Surrogate-model predictions

crystal; space group; system; method; remark; result
4H-SiC; -; Al substituting for C neighboring Fe at an interstitial site; estimated HSE06 hybrid DFT; -; binding energy (positive if they attract) (Al_C(-1) + Fe_i(0) → Al_C–Fe_i(-1)) 0.38 eV
orthorhombic HfO2; #29; Ag substituting for Hf neighboring Be substituting for Hf; ML-HSE06 hybrid DFT; shallow levels aren't counted; transition level above valence band (-2/-3) 1.8 eV